Machine-learning estimates for possibly hypothetical materials:

ML-DFT (r2SCAN) run on Mg₄Se₃O [R3m] finished: orientation-averaged linear expansion coefficient α(300 K) = 6.0 ×10⁻⁶ K⁻¹
ML-r2SCAN+rVV10 run on Sr₃PbSe₄ [Pm3̄m], neutral V_Se, Se-rich finished: formation energy E_f = 4.13 eV
ML-r2SCAN+rVV10 run on Li₃NdOSe₂ [P4/nmm] finished: ΔHf = -2.07 eV atom⁻¹
ML-r2SCAN+rVV10 with HSE06 band edges run on P-43m Cu3TaTe4(100) on F-43m SiGe(110) finished: valence band step from SiGe to Cu₃TaTe₄ = -0.43 eV
ML-DFT (r2SCAN) run on Cu3Ir3Se4S4 [R-3m] finished: ΔHf = -0.36 eV atom⁻¹
ML-DFT (r2SCAN) run on Li₆Mn₂O₂(O₂)₃ [I4̄m2] finished: predicted E_gap = 1.92 eV
ML-r2SCAN with HSE06 band edges run on In/diamond(100) stack (remark: this method failed a lab check) finished: Schottky barrier height for electrons = 4.52 eV
ML-DFT (r2SCAN) run on amorphous (Al₂O₃)₀.₃₃₃(GeO₂)₀.₅₈₂(Y₂O₃)₀.₀₈₅ (remark: a learned potential made the glass) finished: predicted energy gap including band tails = 3.85 eV
ML-r2SCAN+rVV10 run on C₁₄H₂₆VN₂O₁₄S₂ [P1̄] finished: effective mass of a hole (m*h) = 18.1 mₑ
ML-r2SCAN+rVV10 run on Ra₂MgSe₃ [C222] (remark: without LO-TO splitting) finished: highest-frequency Γ mode without LO–TO splitting = 309 cm^-1
ML-DFT-PBEsol run on In₇O₈ [Fm3̄m] finished: compression modulus = 107 GPa
ML-r2SCAN+U run on Cs2MnV2O6Br2 [Cmm2] finished: predicted E_gap = 2.32 eV